Neural-network predictions for known or invented materials:

[ML-r²SCAN] Ca(OH)I in Pnma: VB1–VB2 splitting = 0.000 eV
[ML-r²SCAN] InF3 in Pm-3m: VB1–VB2 splitting = 0.000 eV
[ML-r²SCAN] Ca4VN5 (calcium vanadium nitride) in I4: VB1–VB2 splitting = 0.063 eV
[ML-r²SCAN+rVV10] Sr2Bi10O17 (strontium bismuth oxide) in P1: VB1–VB2 splitting = 0.059 eV